This document contains no calculations or measurements, only machine-learned estimates of what each named method would give. Some random noise has been added.

Our surrogate r2SCAN+rVV10 estimate of the film-substrate work of separation (including relaxation, with the impurity remaining on the surface where it is more stable) for the Ir(001)/Al2O3(0001) (corundum structure) boundary decorated with B at a dose of 8.5e14 cm^-2 (remark: this method failed a lab check: a work of adhesion's change between two substrates) is 1.99 J/m².
At the surrogate HSE06 level, the neutral-state binding energy for Ni at a site normally held by Si and a single Pd interstitial side by side in Si (Fd-3m) is 1.63 eV.
For interstitial N at the interface between Pd2Ge (Fe2P type) and SiGe(001) (remark: an idealized interface), we find the surrogate r2SCAN segregation energy (final minus initial energy as the dopant leaves the semiconductor interior for the best interface site) to be -1.9 eV.
Within surrogate HSE06, the pair dissociation energy (energy needed to split the neutral pair into isolated neutral defects) for SnO containing one H atom in an interstitial position and the C_i defect as nearest neighbours comes to 1.93 eV.
Within the surrogate r2SCAN approximation, the work of separation for MnP-type PtSi(011) coated with TiN(001), with H at 3.4 atoms per nm² at the boundary (remark: not checked against measurements) takes the value 0.7 J/m².
